# Machine-learning estimates for real and hypothetical materials (not simulated directly)

| Formula | Space group | System | Method | Remark | Result |
|---|---|---|---|---|---|
| Ca8Rh3Ni2 | Cmmm | - | ML-r2SCAN | - | permittivity at 633 nm (ε2) 14.1 |
| C30H20Cu4N2O16 | #2 | - | ML-r²SCAN+rVV10 | - | distance to the next valence band of its spin 0.045 eV |
| CoRu6Ta5 | #71 | - | ML-r2SCAN | - | unscreened plasma energy of free electrons 3.00 eV |
| GeB2O5 | #1 | - | ML-r2SCAN | - | r2SCAN gap without the coupling 5.38 eV |
| V3MnO8 | #1 | - | ML-r²SCAN+U | - | vibrational free energy (1000 K) -200 meV/atom |
| Mg6Ta3In3Sn2Ge6O34 | Pm | - | ML-r2SCAN | - | predicted gap slope with log volume -6.10 eV |
| HfF4 | P21/c | - | ML-r2SCAN | - | Debye temperature of the mean phonon frequency 582 K |
| Al2CrZr | #123 | - | ML-r2SCAN | - | resistivity times mean free path 20.3 ×10⁻¹⁶ Ω m² |
| CdTe(001)/LuSi interface | - | - | ML-r²SCAN with HSE06 band edges | this method failed a lab check | hole barrier 1.06 eV |
| Ga4Cd4TbLa3 | #123 | - | ML-r2SCAN | - | states at Fermi level 0.444 per eV per atom |
| BaB4P4Se | #160 | - | ML-r²SCAN+rVV10 | - | vibrational free energy (1000 K) -188 meV/atom |
| W2As3O11 | #15 | neutral oxygen monovacancy (V_{O}), O-rich | ML-r²SCAN+U | - | unrelaxed formation energy 3.95 eV |
| PtNa2Br2Cl4 | #139 | - | ML-HSE06 | - | predicted least direct gap 2.60 eV |
| AgYO2 | #156 | - | ML-r2SCAN | - | largest longitudinal e 0.51 C/m² |
| K3PF8 | #139 | - | ML-r²SCAN shifted to the HSE06 gap | - | birefringence at long wavelengths 0.0047 |
| NbH6Te2O2Np3 | Cmc21 | - | ML-r²SCAN + spin-orbit coupling | - | conduction spin splitting 10.3 meV |
| In5Y2Zn | #55 | - | ML-r2SCAN | - | colour CIELAB (L*) 87.6 |
| SnGa2Zn8 | #12 | - | ML-r2SCAN | - | hydrostatic bulk modulus 66 GPa |
| amorphous W36Si25Zr20Sb19 oxide | - | - | ML-r²SCAN+rVV10 | a learned potential made the glass | mean bond length 1.890 Å |
| GaSc2Au3O6 | #2 | - | ML-r²SCAN+U shifted to the HSE06 gap | - | birefringence at long wavelengths 0.28 |
| GeIr2O6 | #123 | - | ML-r²SCAN+rVV10 | - | net magnetic moment 0.001 μB/atom |
| ZnCeSr2S5 | #122 | - | ML-r²SCAN shifted to the HSE06 gap | - | birefringence at long wavelengths 0.073 |
| RbAc3Co6Pt2 | P312 | - | ML-r2SCAN | - | transverse sound speed 1.53 km/s |
| Hf2Zr8C3N3 | #164 | - | ML-r2SCAN | - | daylight through a 10 nm film 32.2 % |